# A fitted model's guesses for known or invented materials (not calculations)

With ML-DFT-r2SCAN, we obtain for the hexagonal Ba₂Cu₂Si₅Ni₂ (0001) surface [No. 191] a work function of 1.88 eV.